Rough figures, taken from calculations and perturbed at random

[approximate HSE06] β-Ga2O3, pair made of N replacing O and Zr replacing Ga (NO–ZrGa): (+2/+1) thermodynamic transition level above the valence band edge = 1.42 eV
[approximate HSE06] monoclinic ZrO2 [P21/c, #14], pair made of Ga replacing Zr and Si replacing Zr (GaZr–SiZr): (0/-1) thermodynamic transition level above the valence band edge = 0.69 eV
[approximate HSE06] hexagonal La2O3 [P-3m1, #164], Al replacing La (AlLa): (0/-1) thermodynamic transition level below the conduction band edge = 0.5 eV
[approximate HSE06] zinc-blende SiGe [F-43m], vacancy of Ge next to interstitial O, an ordered alloy (remark: the host may rearrange around v_Ge–O_i(-1); v_Ge–O_i can rearrange into a lower defect; v_Ge(-1) can rearrange into a lower defect): pairing energy (> 0 is attractive) for (V(Ge)-O(i)) (q = -1) formed from V(Ge) (q = -1) + O(i) (q = 0) = 2.72 eV
[approximate r2SCAN] cubic In2O3 (indium oxide) [Ia-3, #206], diffusion of In-site Si via In vacancies, bixbyite, 2- charge state: barrier to long-range migration in three dimensions = 2.09 eV
[approximate r2SCAN] orthorhombic HfO2 (hafnium oxide) [Pca21, #29], migration of the S interstitial, polar orthorhombic, 2+ charge state: ΔE_m ([0 0 1] direction) = 1.12 eV
[approximate HSE06] monoclinic ordered Hf0.5Zr0.5O2 [Pc, #7], pair made of W replacing Hf and an O interstitial (W(Hf)–O(i)), an ordered alloy (remark: W_Hf–O_i(-6) may not be converged; some electrons of W_Hf–O_i(-6) may be the host's own; some electrons of W_Hf(-4) may be the host's own): pairing energy (> 0 is attractive) for (W(Hf)-O(i)) (q = -6) formed from W(Hf) (q = -4) + O(i) (q = -2) = 0.05 eV
[approximate HSE06] cubic Y2O3, pair made of N replacing O and an Y-site vacancy (NO–VY): (+1/0) thermodynamic transition level above the valence band edge = 2.54 eV
[approximate HSE06] 4H-SiC [P63mc, #186], pair made of Mg replacing Si and O replacing C (MgSi–OC): pairing energy (> 0 is attractive) for (Mg(Si)-O(C)) (q = -1) formed from Mg(Si) (q = -2) + O(C) (q = +1) = 2.6 eV
[approximate HSE06] α-quartz SiO2 [P3221], Al on Si's site: (0/-1) thermodynamic transition level above the valence band edge = 1.24 eV
[approximate r2SCAN] cubic GaSb (gallium antimonide) [F-43m, #216], migration of the Hf interstitial, zinc-blende, 2+ charge state, unpaired electrons: 2 (remark: If the spin changes on the way, to 0 unpaired electrons, the barrier in r2SCAN could be as low as 1.38 eV): barrier to long-range migration in three dimensions = 1.42 eV
[approximate HSE06] tetragonal HfSiO4 [I41/amd, #141], pair made of a Si-on-Hf antisite and a Hf-site vacancy (SiHf–VHf) (remark: Si_Hf–v_Hf(-4) may not be converged; v_Hf(-4) may not be converged): pairing energy (> 0 is attractive) for (Si(Hf)-V(Hf)) (q = -4) formed from Si(Hf) (q = 0) + V(Hf) (q = -4) = 3.25 eV
[approximate HSE06] corundum (Al2O3), pair made of La replacing Al and Zr replacing Al (LaAl–ZrAl) (remark: some electrons of La_Al–Zr_Al(-2) may be the host's own): pairing energy (> 0 is attractive) for E_F at the CBM = 1.02 eV
[approximate HSE06] alpha-GaN, pair made of Be replacing Ga and Mn replacing Ga (BeGa–MnGa): (-1/-2) thermodynamic transition level above the valence band edge = 2.03 eV
[approximate HSE06] 2H-AlN, pair made of O replacing N and Sc replacing Al (ON–ScAl): pairing energy (> 0 is attractive) for neutral defects = 0.67 eV
[approximate HSE06] wurtzite ZnO [P63mc, #186], pair made of Ag replacing Zn and a Li interstitial defect (Ag(Zn)–Li(i)): pairing energy (> 0 is attractive) for neutral defects = 2.62 eV